Rough figures, taken from calculations and perturbed at random.

The short answer is that the approximate r2SCAN (VASP, relaxed, spin orbit: False) ΔE_seg (bulk reference) for a-Ti₀.₆₂(Si,Ge)0.38/Si₀.₅Ge₀.₅ contact sample 2 with Sb incorporated on Ge site 2 (layer 1, neighbouring atoms: 1 Ti, 1 Ge, 2 Si) is about -1.12 eV.
The entry for As for Si in plane 2 (site 1, with 4 Si as neighbours) at a contact of amorphous Ni0.50Si0.50 on Si, sample 3 records the approximate HSE06+SOC ΔE_seg (bulk reference) as -1.00 eV.
Result for B-doped a-Ti₀.₅₀(Si,Ge)0.50/Si₀.₅Ge₀.₅ contact sample 13 (dopant on Si site 1, plane 2, coordination: 1 Ge + 3 Si), approximate r2SCAN (VASP, unrelaxed, k points: 4) level, ΔE_seg (bulk reference): about 0.0 eV.
System: Al-doped a-Ti₀.₅₀(Si,Ge)0.50/Si₀.₅Ge₀.₅ contact sample 3 (dopant on Si site 2, plane 2, coordination: 2 Ge + 2 Si); functional: approximate r2SCAN (VASP, relaxed); ΔE_seg (bulk reference): about -0.33 eV.
The short answer is that the approximate HSE06 (VASP, unrelaxed, k points: 2, spin orbit: False) ΔE_seg (bulk reference) for Sb_Si at the a-Ti₀.₅₀Si₀.₅₀/Si contact (sample 10, plane 1, site 2, neighbours: 2 Ti, 2 Si) is about -1.7 eV.
Checked the approximate r2SCAN (VASP, unrelaxed, k points: 4, spin orbit: False) ΔE_seg (bulk reference) for the In-doped a-Ti₀.₅₀Si₀.₅₀/Si contact (sample 11, dopant on Si site 1 in plane 4, with 4 Si neighbors) and got -0.66 eV.
Approximate HSE06+SOC | Sn for Si in plane 1 (site 1, with 2 Ge and 2 Si as neighbours) at a contact of amorphous Ti0.33(Si,Ge)0.67 on Si0.5Ge0.5, sample 2 | ΔE_seg (bulk reference) | about -0.14 eV
Here the ΔE_seg (bulk reference) for B_Si at the a-Zr₀.₅₀Si₀.₅₀/Si contact (sample 3, plane 1, site 2, neighbours: 1 Zr, 3 Si) is given by approximate HSE06+SOC as -0.39 eV.
The approximate r2SCAN (VASP, relaxed) value of the ΔE_seg (bulk reference) for the In-doped a-Ti₀.₅₀Si₀.₅₀/Si contact (sample 17, dopant on Si site 4 in plane 3, with 4 Si neighbors) is about -1.63 eV.
Approximate HSE06+SOC (Ansatz) ΔE_seg (bulk reference) for As-doped a-Ti₀.₃₃(Si,Ge)0.67/Si₀.₅Ge₀.₅ contact sample 4 (dopant on Si site 1, plane 4, coordination: 1 Ge + 3 Si): -0.23 eV.
Applied to Si₀.₅Ge₀.₅ contacted by an amorphous Ti₀.₆₂(Si,Ge)0.38 film containing arsenic on germanium site 2 (adjacent to 4 Ti, 1 Ge and 1 Si, sample 2), approximate r2SCAN (VASP, relaxed, force limit: 0.01) gives the ΔE_seg (bulk reference) as -1.43 eV.
If you need the ΔE_seg (bulk reference) for Al for Si in plane 3 (site 1, with 4 Si as neighbours) at a contact of amorphous Ti0.50Si0.50 on Si, sample 14, approximate HSE06 (VASP, unrelaxed) gives about -1.4 eV.
Going by approximate HSE06+SOC, the ΔE_seg (bulk reference) for Sn for Si in plane 4 (site 1, with 4 Si as neighbours) at a contact of amorphous Ni0.50Si0.50 on Si, sample 2 should be about 0.24 eV.
The ΔE_seg (bulk reference) for As_Si at the a-Ti₀.₅₀Si₀.₅₀/Si contact (sample 26, plane 2, site 2, neighbours: 1 Ti, 4 Si), according to approximate r2SCAN (Ansatz, on VASP's structure), is -0.60 eV.
